Machine-learning estimates, not calculations

| Compound | Theory | Remark | Work of separation W_sep [J m⁻²] |
|---|---|---|---|
| rock-salt terbium arsenide (100) on top of cubic zinc selenide (100) | ML-r2SCAN+rVV10 | this method failed a lab check: work of separation | 1 |
| hexagonal zirconium diboride (0001) on top of CsCl-type TbZn(111) | ML-r2SCAN+rVV10 | - | 3.7 |
| tetragonal titanium trialuminide (101) on top of tetragonal Nb₃Si₂(100) | ML-r2SCAN+rVV10 | - | 3.8 |
| C2/m Ni3Sn4(100) on Pnma BaH2(100) | ML-r2SCAN+rVV10 | this method failed a lab check: work of separation | 1.8 |
| orthorhombic YGe₃(001) on top of hexagonal potassium bismuthide (0001) | ML-r2SCAN+rVV10 | this method failed a lab check: work of separation | 0.8 |
| cubic ruthenium aluminide (100) on top of MAX-phase Ti₂GaN(0001) | ML-r2SCAN+rVV10 | - | 6.1 |
| Cmce KO(110) on Pa-3 PtP2(110) | ML-r2SCAN+rVV10 | - | 0.9 |
| tetragonal CoGa₃(001) on top of rock-salt lithium fluoride (100) | ML-r2SCAN+rVV10 | this method failed a lab check: work of separation | 0.4 |
| Pm-3n V3Sn(100) on C2/c BiVO4(010) | ML-r2SCAN+rVV10 | this method failed a lab check: work of separation | 2.7 |
| P4/mcc TaTe4(100) on P42/mnm TiO2(110) | ML-r2SCAN+rVV10 | this method failed a lab check: work of separation | 0.4 |
| hexagonal tantalum disilicide (0001) on top of cubic FeNi₃(100) | ML-r2SCAN+rVV10 | - | 5.5 |
| B2 TbMg(100) on top of rhombohedral RbLaO₂(101̄4) | ML-r2SCAN+rVV10 | this method failed a lab check: work of separation | 1.5 |
| fcc aluminum(111) on top of orthorhombic Ti₉Se₂(010) | ML-r2SCAN+rVV10 | - | 2 |
| P-3m1 Zr5Te6(10-10) on P4/mmm CoPt(101) | ML-r2SCAN+rVV10 | - | 2.4 |
| Al(001) on LiCl(110) (rock salt structure) | ML-r2SCAN+rVV10 | this method failed a lab check: a work of adhesion's change between two substrates | 0.3 |
| cubic calcium(111) on top of hexagonal niobium disilicide (101̄1) | ML-r2SCAN+rVV10 | - | 2.2 |
| fcc palladium(100) on top of rhombohedral RbErS₂(101̄1) | ML-r2SCAN+rVV10 | this method failed a lab check: work of separation | 1.3 |
| cubic Ta₃Al₂C(100) on top of rock-salt neodymium nitride (100) | ML-r2SCAN+rVV10 | this method failed a lab check: work of separation | 2.5 |
| bcc cesium(100) on top of cubic germanium telluride (100) | ML-r2SCAN+rVV10 | this method failed a lab check: work of separation | 0.6 |
| fcc silver(111) on top of cubic potassium zinc fluoride (110) | ML-r2SCAN+rVV10 | this method failed a lab check: work of separation | 0.5 |
| fcc silver(110) on top of tetragonal bismuth oxyiodide (001) | ML-r2SCAN+rVV10 | this method failed a lab check: work of separation | 0.5 |
| bcc vanadium(110) on top of fluorite-type PtIn₂(110) | ML-r2SCAN+rVV10 | - | 3.2 |
| Pm-3m CoAl(100) on I4/mmm In(110) | ML-r2SCAN+rVV10 | - | 3.7 |
| interface between bismuth(0001) and Sr-terminated SrVO₃(001) | ML-r2SCAN+rVV10 | this method has passed no lab check, and failed one on pairs that react | 0.6 |